Estimates for ideal, clean interfaces

According to surrogate r2SCAN+rVV10, I41/amd Mo2N(001) on Im-3m Na(111) has a work of separation of 1.2 J/m². According to surrogate r2SCAN+rVV10, Fd-3m YIr2(100) on R-3m LiRhO2(0001) (remark: this method failed a lab check: work of separation) has a work of separation of 2.1 J/m². At the surrogate r2SCAN+rVV10 level, V(110) grown on CaMg2Bi2(10-11) (remark: this method failed a lab check: work of separation) shows a work of separation of 1.7 J/m². At the surrogate r2SCAN+rVV10 level, Co(0001) deposited on W-terminated tungsten carbide-type WC(0001) (remark: this method has passed no lab check, and failed one on pairs that react) shows a work of separation of 5.4 J/m².